Rough figures, taken from calculations and perturbed at random

Within approximate HSE06 hybrid DFT, a Ta substitutional on Hf complexed with the H interstitial in HfO2 (Pca2_1, No. 29) is found to have a double acceptor level (-1/-2) above E_v of 5.53 eV. Substitutional Al complexed with substitutional Ga in Si was studied in approximate HSE06 hybrid DFT, where its binding energy E_b for (Al_Si-Ga_Si)[0] from Al_Si[-1] + Ga_Si[-1] + 2 h⁺ (> 0 is attractive) equals 0.94 eV. A C substitutional on N complexed with the Ga self-interstitial in GaN was studied in approximate HSE06 hybrid DFT, where its transition level (+2/0) above E_v equals 2.78 eV.